TlCl0.25I0.75O3 is known to have a room-temperature ML-estimated energy gap of 3.83 eV.